Estimates from a network trained on simulations for materials that may not exist (not calculations).

With ML-r²SCAN, we obtain for Fe and Zn on each other's sites in CuZnFe4O8 (space group F-43m) (charge: 0) a formation energy of a close antisite pair of 0.4 eV.
Calculations on one tin and one yttrium atom with their lattice sites swapped in YCu$_{2}$Sn$_{2}$ (space group P4/nmm) (charge: 0) with ML-r²SCAN yield a formation energy of a close antisite pair of 2.3 eV.
With ML-r2SCAN+U, we obtain for Mg and Zn on each other's sites in SrMgZnF6 (space group P-31c) (charge: 0) a formation energy of a close antisite pair of -0.1 eV.
With ML-r2SCAN+U, we obtain for one copper and one nitrogen atom with their lattice sites swapped in Cu$_{3}$Br$_{4}$N$_{2}$O$_{18}$ (space group P$\bar{1}$) (charge: 0) a formation energy of a close antisite pair of 2.1 eV.